According to ML-r2SCAN+rVV10, LaTa3O9 [Fd-3m] has an electron effective mass of 0.80 m₀. At the ML-DFT-r2SCAN level, dilute-limit Cr incorporation in lanthanum [I4/mmm, no. 139] shows a dissolution energy from the elemental solute of 0.92 eV. At the ML-DFT-r2SCAN level, Au₂In₃Ge [Pn3̄m, no. 224] shows a bulk modulus B of 75 GPa. According to ML-DFT-r2SCAN, a (100) slab of SrRh₃Ge₂ [Imma, no. 74] has a ΔE_H₂O* (r2SCAN) of -0.90 eV.